Estimates for ideal, clean interfaces

When the La-terminated X1 oxyorthosilicate-structured La<sub>2</sub>SiO<sub>5</sub>(010)–Cu<sub>3</sub>Au(111) interface is calculated with ML-predicted r2SCAN+rVV10 (remark: this method failed a lab check: a work of adhesion's change between two substrates), the interfacial work of separation is 0.9 J/m2. When a film of Zr<sub>5</sub>Te<sub>6</sub>(10-10) (P-3m1) on Co<sub>2</sub>MnGe(111) (Fm-3m) is calculated with ML-predicted r2SCAN+rVV10, the interfacial work of separation is 2.71 J/m2. When R-3m PdCoO2(0001) on Pm-3m Sc3InN(110) is calculated with ML-predicted r2SCAN+rVV10, the interfacial work of separation is 5.09 J/m2. When Pm-3m MgAg(110) on Fm-3m CaF2(110) is calculated with ML-predicted r2SCAN+rVV10 (remark: this method failed a lab check: work of separation), the interfacial work of separation is 0.7 J/m2. When a film of Li(100) (Im-3m) on NbTe<sub>2</sub>(20-1) (C2/m) is calculated with ML-predicted r2SCAN+rVV10, the interfacial work of separation is 1.54 J/m2. We ran ML-predicted r2SCAN+rVV10 on a film of SrNbO<sub>3</sub>(100) (Pnma) on TaB<sub>2</sub>(0001) (P6/mmm) and found that its interfacial work of separation is 2.86 J/m2. When a film of NbP(103) (I4<sub>1</sub>md) on YGe(111) (Cmcm) is calculated with ML-predicted r2SCAN+rVV10, the interfacial work of separation is 2.13 J/m2. When the B-terminated aluminium diboride-structured TaB<sub>2</sub>(0001)–Cd(0001) interface is calculated with ML-predicted r2SCAN+rVV10 (remark: this method has passed no lab check, and failed one on pairs that react), the interfacial work of separation is 1.49 J/m2. When a film of FeNi(101) (P4/mmm) on ScAlCO(10-11) (R-3m) is calculated with ML-predicted r2SCAN+rVV10 (remark: this method failed a lab check: work of separation), the interfacial work of separation is 2.14 J/m2. When a film of CuI(10-10) (P6<sub>3</sub>mc) on BaPdS<sub>2</sub>(010) (Cmcm) is calculated with ML-predicted r2SCAN+rVV10, the interfacial work of separation is 0.35 J/m2. When a film of BaZnF<sub>4</sub>(010) (Cmc2<sub>1</sub>) on KErS<sub>2</sub>(10-14) (R-3m) is calculated with ML-predicted r2SCAN+rVV10, the interfacial work of separation is 0.63 J/m2. We ran ML-predicted r2SCAN+rVV10 on a film of Ta<sub>2</sub>AlC(0001) (P6<sub>3</sub>/mmc) on Zn(0001) (P6<sub>3</sub>/mmc) and found that its interfacial work of separation is 3.45 J/m2. When P4/mmm MnGa(001) on P4/nmm ZrS(001) is calculated with ML-predicted r2SCAN+rVV10, the interfacial work of separation is 1.76 J/m2. We ran ML-predicted r2SCAN+rVV10 on I41/amd WB(001) on P-62m Pd2Si(10-10) and found that its interfacial work of separation is 3.48 J/m2. When a film of TiC(100) (Fm-3m) on Ti<sub>9</sub>Se<sub>2</sub>(010) (Pbam) is calculated with ML-predicted r2SCAN+rVV10, the interfacial work of separation is 2.46 J/m2. We ran ML-predicted r2SCAN+rVV10 on Pbcn W2C(101) on P63/mmc InSe(0001) (remark: this method failed a lab check: work of separation) and found that its interfacial work of separation is 1.71 J/m2. When a TiSi(001) [Pnma]/PrCuS₂(001) [P2₁/c] stack is calculated with ML-predicted r2SCAN+rVV10 (remark: this method failed a lab check: work of separation), the interfacial work of separation is 1.56 J/m2. When Pm-3m TiRe(111) on Fm-3m ScN(100) is calculated with ML-predicted r2SCAN+rVV10 (remark: this method failed a lab check: work of separation), the interfacial work of separation is 2.98 J/m2. We ran ML-predicted r2SCAN+rVV10 on a film of YB<sub>12</sub>(110) (Fm-3m) on InNbO<sub>4</sub>(010) (P2/c) (remark: this method failed a lab check: work of separation) and found that its interfacial work of separation is 2.23 J/m2. When a film of Mn<sub>2</sub>Au(103) (I4/mmm) on In(101) (I4/mmm) is calculated with ML-predicted r2SCAN+rVV10, the interfacial work of separation is 1.89 J/m2. We ran ML-predicted r2SCAN+rVV10 on Cmcm ZrSi2(001) on R-3m KLaO2(10-14) (remark: this method failed a lab check: work of separation) and found that its interfacial work of separation is 1.22 J/m2. We ran ML-predicted r2SCAN+rVV10 on a film of ScSb(100) (Fm-3m) on LaRh(010) (Cmcm) and found that its interfacial work of separation is 1.2 J/m2. We ran ML-predicted r2SCAN+rVV10 on Cmcm HfSi2(010) on F-43m ZnSe(100) (remark: this method failed a lab check: work of separation) and found that its interfacial work of separation is 1.69 J/m2. When a film of ZrAl<sub>3</sub>(101) (I4/mmm) on CuGaSe<sub>2</sub>(101) (I-42d) is calculated with ML-predicted r2SCAN+rVV10 (remark: this method failed a lab check: work of separation), the interfacial work of separation is 1.65 J/m2.